Estimates for ideal, clean interfaces

{"compound": "face-centered cubic Pt(110) on top of hexagonal NbN(10-10)", "method": "ML-predicted r2SCAN+rVV10", "work of separation [J/m²]": 3.08}
{"compound": "tetragonal WSi2(001) on top of hexagonal WS2(0001)", "method": "ML-predicted r2SCAN+rVV10", "remark": "this method failed a lab check: work of separation", "work of separation [J/m²]": 0.47}
{"compound": "Fm-3m Au(111) on Pnma ThS2(100)", "method": "ML-predicted r2SCAN+rVV10", "remark": "this method failed a lab check: work of separation", "work of separation [J/m²]": 0.69}
{"compound": "body-centered cubic V(100) on top of CsCl-type VTc(111)", "method": "ML-predicted r2SCAN+rVV10", "work of separation [J/m²]": 5.94}
{"compound": "fcc Cu(111) on top of cubic CaSe(100)", "method": "ML-predicted r2SCAN+rVV10", "remark": "this method failed a lab check: work of separation", "work of separation [J/m²]": 0.87}
{"compound": "P-3m1 PtSe2(0001) on Fm-3m K2O(111)", "method": "ML-predicted r2SCAN+rVV10", "remark": "this method failed a lab check: work of separation", "work of separation [J/m²]": 0.42}
{"compound": "C2/m TiO(20-1) on I4/mmm Ba3In2O6(001)", "method": "ML-predicted r2SCAN+rVV10", "remark": "this method failed a lab check: work of separation", "work of separation [J/m²]": 1.63}
{"compound": "cubic Ag2O(110) on top of orthorhombic RuSb2(010)", "method": "ML-predicted r2SCAN+rVV10", "work of separation [J/m²]": 1.45}
{"compound": "hexagonal Tb(10-10) on top of hexagonal SrIn2P2(0001)", "method": "ML-predicted r2SCAN+rVV10", "remark": "this method failed a lab check: work of separation", "work of separation [J/m²]": 2.22}
{"compound": "L12 NbRh3(100) on top of SiC(100) [F-43m]", "method": "ML-predicted r2SCAN+rVV10", "remark": "this method failed a lab check: work of separation", "work of separation [J/m²]": 5.81}
{"compound": "hexagonal Hf5Ge3(10-10) on top of hexagonal PtSb(10-10)", "method": "ML-predicted r2SCAN+rVV10", "work of separation [J/m²]": 2.96}
{"compound": "tetragonal Sn(101) on top of tetragonal CuInSe2(103)", "method": "ML-predicted r2SCAN+rVV10", "remark": "this method failed a lab check: work of separation", "work of separation [J/m²]": 0.92}
{"compound": "ζ-Fe2N-structured W2C(101)–Na(110) interface", "method": "ML-predicted r2SCAN+rVV10", "remark": "this method has passed no lab check, and failed one on pairs that react", "work of separation [J/m²]": 1.42}
{"compound": "trigonal CaZn2As2(10-11) on top of rhombohedral RbYS2(10-11)", "method": "ML-predicted r2SCAN+rVV10", "work of separation [J/m²]": 0.57}
{"compound": "P-6m2 GaSe(0001) on R-3 ScCl3(0001)", "method": "ML-predicted r2SCAN+rVV10", "work of separation [J/m²]": 0.23}
{"compound": "tetragonal HfSiS(001) on top of trigonal GaAsO4(01-12)", "method": "ML-predicted r2SCAN+rVV10", "remark": "this method failed a lab check: work of separation", "work of separation [J/m²]": 0.51}
{"compound": "corundum-type Cr2O3(0001) on top of rhombohedral GeSb2Te4(0001)", "method": "ML-predicted r2SCAN+rVV10", "work of separation [J/m²]": 0.53}
{"compound": "P-6m2 NbN(10-12) on P4/mmm NbIr(100)", "method": "ML-predicted r2SCAN+rVV10", "work of separation [J/m²]": 5.16}
{"compound": "Pnma GeS(001) on Pnma GdAlO3(001)", "method": "ML-predicted r2SCAN+rVV10", "work of separation [J/m²]": 0.52}
{"compound": "hexagonal perovskite Ba5Ta4O15(0001) on top of rhombohedral Ba3As2O8(0001)", "method": "ML-predicted r2SCAN+rVV10", "work of separation [J/m²]": 1.5}
{"compound": "cubic BeSe(110) on top of cubic C(110)", "method": "ML-predicted r2SCAN+rVV10", "work of separation [J/m²]": 1.23}
{"compound": "tetragonal GeO2(100) on top of tetragonal SnO(001)", "method": "ML-predicted r2SCAN+rVV10", "work of separation [J/m²]": 0.24}
{"compound": "orthorhombic NiGe(001) on top of tetragonal TiAl3(112)", "method": "ML-predicted r2SCAN+rVV10", "work of separation [J/m²]": 2.65}
{"compound": "orthorhombic ScGe2(021) on top of cubic CuI(110)", "method": "ML-predicted r2SCAN+rVV10", "remark": "this method failed a lab check: work of separation", "work of separation [J/m²]": 0.79}
{"compound": "Pm-3m PdCu3(110) on P-31m SrSb2O6(10-12)", "method": "ML-predicted r2SCAN+rVV10", "remark": "this method failed a lab check: work of separation", "work of separation [J/m²]": 1.59}
{"compound": "Mn5Si3-type Ti5Si3(0001) on top of cubic AlP(111)A", "method": "ML-predicted r2SCAN+rVV10", "remark": "this method failed a lab check: work of separation", "work of separation [J/m²]": 2.68}
{"compound": "hexagonal TiSe(10-10) on top of tetragonal Pt2Si(112)", "method": "ML-predicted r2SCAN+rVV10", "work of separation [J/m²]": 1.4}
{"compound": "Pnma TiSi(210) on Fm-3m TbN(100)", "method": "ML-predicted r2SCAN+rVV10", "remark": "this method failed a lab check: work of separation", "work of separation [J/m²]": 2}
{"compound": "P63/mmc Zr(10-10) on P6/mmm FeSn(10-10)", "method": "ML-predicted r2SCAN+rVV10", "work of separation [J/m²]": 3.22}
{"compound": "3C-Ag(110) on top of cubic CoCr2O4(111)", "method": "ML-predicted r2SCAN+rVV10", "remark": "this method failed a lab check: work of separation", "work of separation [J/m²]": 1.25}
{"compound": "cubic BP(110) on top of orthorhombic CsS(101)", "method": "ML-predicted r2SCAN+rVV10", "work of separation [J/m²]": 0.35}
{"compound": "face-centered cubic Ac(111) on top of B2 SmRh(110)", "method": "ML-predicted r2SCAN+rVV10", "work of separation [J/m²]": 2.2}